ML-BEEF-vdW, on RPBE's structures predicts that the (001) facet of YScSi2O7 (P2/c) has a BEEF-vdW hydrogen adsorption energy E_ads of 1.12 eV. ML-HSE06 with spin-orbit coupling where it matters, over all directions gives Zn2ThSiN4 (Pc) a conduction-band effective mass of 0.55 m₀. ML-r²SCAN+U predicts that Li3Fe(BO3)(PO4) (P2_1/m) has an estimated band gap of 2.74 eV. ML-r²SCAN+U predicts that RbFeNbP2S8(SH) (P2_1/c) has an enthalpy of formation of -0.69 eV/atom. ML-RPBE predicts that the (001) surface of NbMoIrW (P4/mmm) has a RPBE ΔE_ads(*H) of -0.55 eV. ML-r²SCAN+U predicts that Sc2NiO4 (I4_1/a) has a modulus of rigidity of 69 GPa. ML-HSE06 with spin–orbit coupling predicts that a GaAs/AlAs0.6875P0.0625Sb0.25 heterostructure on a (001) Si substrate (remark: this method failed a lab check) has a valence band offset Ev(GaAs) − Ev(AlAs0.6875P0.0625Sb0.25) of 0.09 eV. ML-r²SCAN+rVV10 gives W-Zr-O-N glass (cation ratio W:Zr = 93:7, N/(N+O) = 0.2) (remark: a learned potential made the glass) a modulus of elasticity of 64 GPa.